The numbers that follow are not calculations or measurements: all are machine-learned estimates of what the specified method would give. Some random noise has been added.

ML-estimated r2SCAN segregation energy (best interface site versus semiconductor bulk, negative values favour pile-up) for substitutional As in the interfacial region of Ru/Ge(001) (remark: an idealized interface): -1.12 eV.
Note on a defect pair in SiGe (F-43m) with a single Cr atom replacing Si next to As substituting for Ge: neutral-state binding energy with ML-estimated HSE06 is 1.7 eV.
Checked the ML-estimated HSE06 neutral binding energy (referenced to the two isolated neutral defects, positive if pairing is favoured) for substitutional Pt on the Si site as a nearest neighbour of a single Zr interstitial in silicon and got 2.1 eV.
Q: What is the ML-estimated HSE06 neutral complex binding energy for a complex of a substitutional Ga atom and substitutional Se on the Si site at nearest-neighbour separation in silicon? A: 2.0 eV.
The ML-estimated HSE06 pair dissociation energy (energy needed to split the neutral pair into isolated neutral defects) for the first-neighbour pair formed by one Cl atom in an interstitial position and an extra Al atom between lattice sites in ZnS is 4.3 eV.
At the ML-estimated HSE06 level, the defect binding energy (pair and separate parts all uncharged, positive means bound) for a defect pair in AlN with an interstitial Mo atom next to O on the N sublattice is about 0.7 eV.
Based on ML-estimated HSE06, the association energy (energy released on pairing, with all species neutral) for Br at a site normally held by S immediately neighbouring substitutional Y on the Zn site in zinc-blende ZnS is estimated at 0.3 eV.
At the ML-estimated r2SCAN level, the segregation energy (dopant energy at the best interface site minus that inside the semiconductor) for Bi on the Ge sublattice at the boundary between Ge(001) and a film of Ca (remark: an idealized interface) is -1.4 eV.
According to ML-estimated HSE06, the pair stabilization energy (energy saved by combining two neutral defects into a neutral complex) for the nearest-neighbour pair of the Te-on-C substitution and the Zr_Si substitutional defect in SiC (F-43m) equals 0.19 eV.
Using ML-estimated r2SCAN+rVV10, we find that the work of separation (relaxed separated slabs minus the joined interface, per unit area, with the impurity on its preferred side) for the Mo(110)/aluminium diboride-type ScB2(10-11) stack with N at 3/4 monolayer coverage between the layers (remark: this method has passed no lab check, and failed one on pairs that react) is 3.81 J/m².
Within ML-estimated HSE06, the defect-pair binding energy (all species neutral, positive for attraction) for one S atom in an interstitial position and interstitial Cr side by side in InGaAs2 (P-4m2) comes to 0.8 eV.
If you need the pair binding energy (energy of the isolated neutral defects minus that of the neutral pair) for a pair of adjacent defects in GaP (F-43m) comprising substitutional Ba on the Ga site and the O_P substitutional defect, ML-estimated HSE06 gives about 3.90 eV.
Next is SiGe, ordered as zinc blende (the real alloy is random) containing a single Se atom replacing Ge and an interstitial Pd atom as nearest neighbours, where ML-estimated HSE06 puts the neutral complex binding energy at 1.26 eV.
ML-estimated HSE06 puts the neutral complex binding energy for the Bi-on-Ti substitution as a nearest neighbour of the Be_Ti substitutional defect in tetragonal SrTiO3 at 3.1 eV.
The work of separation that ML-estimated r2SCAN+rVV10 assigns to Au(001) on Ta2B(101) (CuAl2 structure) with Cr at a dose of 1.3e15 cm^-2 where the two meet (remark: this method has passed no lab check, and failed one on pairs that react) is 3.8 J/m2.
